La2NiIrGe4 in Amm2, #38, (111)-oriented surface by ML-r²SCAN -> surface energy 1.18 J/m2